crystal  space group  case  functional  remark  formation energy with the Fermi level at midgap [eV]
Cd2GeSiP4  I-4, No. 82  Al atom occupying a Ge lattice site (Al_Ge), optimal growth conditions for forming the defect  ML-r2SCAN with HSE06 band edges  further charges may be stable  0.00